These calculated values have been blurred a little, so none is exact.

For interstitial Au diffusion in zircon-type ZrSiO$_{4}$ (q=-1), the three-dimensional diffusion barrier (upper limit) at the approximate DFT (r2SCAN) level of theory is about 0.63 eV.
The approximate DFT (r2SCAN) functional places the three-dimensional diffusion barrier (upper limit) for Al migration by the interstitial mechanism in SiO2 (P3221, α-quartz, charge +3) at about 1.92 eV.
The approximate DFT (r2SCAN) result for the three-dimensional diffusion barrier (upper limit) of interstitial Ag diffusion in ordered ferroelectric HfZrO$_{4}$ (q=+2, unpaired electrons: 1) is 2.61 eV.
Approximate DFT (r2SCAN) | Sc migration by the vacancy mechanism in GeO2 (P42/mnm, rutile, on Ge's site, paired with a vacancy of Ge, charge -5) (remark: The guest and the vacancy have formal charges of one sign, so they may repel, and be kept together only by the definition) | three-dimensional diffusion barrier (upper limit) | 2.70 eV
This section concerns B migration by the interstitial mechanism in AlN (P63mc, wurtzite, charge -1, unpaired electrons: 2) (remark: If the spin changes on the way, to 0 unpaired electrons, the barrier in r2SCAN could be as low as 0.70 eV; In HSE06 the form with 0 unpaired electrons is 0.08 eV lower, and its own barrier is 0.64 eV), whose three-dimensional diffusion barrier (upper limit) in approximate DFT (r2SCAN) is about 2.83 eV.
Question: For interstitial Fe diffusion in α-quartz SiO$_{2}$ (q=+2, unpaired electrons: 4), what is the three-dimensional diffusion barrier (upper limit) in approximate DFT (r2SCAN)? Answer: 1.22 eV.
Note that the approximate DFT (r2SCAN) three-dimensional diffusion barrier (upper limit) for interstitial C diffusion in ordered ferroelectric HfZrO$_{4}$ (q=-2) is about 2.10 eV.
If you need the three-dimensional diffusion barrier (upper limit) for interstitial Mn diffusion in bulk 2H-WSe$_{2}$ (q=+2, unpaired electrons: 5), approximate DFT (r2SCAN) gives 3.72 eV.
As for interstitial O diffusion in C54 TiSi$_{2}$, the three-dimensional diffusion barrier (upper limit) with approximate DFT (r2SCAN) comes out at 0.66 eV.
Here the upper bound to the energy barrier for 2D migration in the (1 $\bar{1}$ 0) plane for Sr migration by the vacancy mechanism in GeO2 (P42/mnm, rutile, on Ge's site, paired with a vacancy of Ge, charge -6) (remark: The guest and the vacancy have formal charges of one sign, so they may repel, and be kept together only by the definition) is given by approximate DFT (r2SCAN) as 3.16 eV.
